# Surrogate-model predictions for possibly hypothetical materials

an ML model of a dielectric-dependent hybrid with spin–orbit coupling run on interface of β-Al0.5In0.25Ga1.25O3 with β-In0.5Al0.5GaO3 on β-AlIn0.5Ga0.5O3(010) (remark: this method failed a lab check) finished: conduction band offset of β-Al0.5In0.5GaO3 with respect to β-Al0.5In0.25Ga1.25O3 = -0.29 eV
ML-r²SCAN+rVV10 run on a-Ti15.6P7.5Al6.4B4.4O66.1 (remark: a learned potential made the glass) finished: density = 3.07 g cm⁻³
ML-r2SCAN meta-GGA run on (112) tetragonal CuMgOsRe5Zr5 surface (space group P4/mmm) finished: workfunction = 4.07 eV
ML-RPBE run on La3GeSe2 (space group P-3m1), (01-14) surface finished: OH adsorption energy using the revised PBE functional of Hammer, Hansen and Nørskov = -1.27 eV
ML-r2SCAN meta-GGA run on orthorhombic Cr2NiO6 (space group Cmmm) finished: estimated E_gap = 0.00 eV
ML-r2SCAN meta-GGA run on (100) cubic Pd3Pt9Rh3ScY4 surface (space group Pm-3m) finished: surface formation energy = 1.92 J m⁻²
ML-r2SCAN meta-GGA run on (010) orthorhombic O2Sb2Sr5 surface (space group Ima2), from the bulk band edges finished: ionization potential = 2.40 eV
ML-r²SCAN+rVV10 run on 1L Bi2Te3/Mg(10-10) finished: unrelaxed work of adhesion = 0.75 J m⁻²
ML-r2SCAN meta-GGA run on CoVSi (space group P21/m), V and Si on each other's sites, charge: 0 finished: ΔE for site exchange of a nearby atom pair = 2.43 eV
an ML model of a learned potential run on amorphous silicon-arsenic-antimony-selenium (8 at.% Si, 14 at.% As, 23 at.% Sb and 55 at.% Se) finished: density = 4.51 g cm⁻³
ML-r²SCAN+rVV10 with HSE06 band edges run on rhombohedral AsBCdSe (space group R3m), point defect As(Se) (remark: further charges may be stable) finished: transition level ε(0/-1) measured from the VBM = 0.51 eV
ML-r2SCAN meta-GGA run on Y2Se3 (space group Pnma), (001) surface, from the bulk band edges finished: ionization potential = 4.86 eV
ML-HSE06 hybrid DFT run on orthorhombic MgO4Sr3 (space group Pmn21) finished: electronic part of the relative permittivity (ε_el) = 3.06
ML-r²SCAN+rVV10 run on a-Zr21.7La13.9O64.3 (remark: a learned potential made the glass) finished: density = 5.79 g cm⁻³
ML-r²SCAN+rVV10 run on monoclinic Cu2Ga2SeTe3 (space group C2), 300 K finished: k_L (no isotope scattering) = 9.8 W m-1 K-1
ML-r2SCAN meta-GGA run on YScPdZn (space group P4mm) finished: bulk modulus B_0 = 87 GPa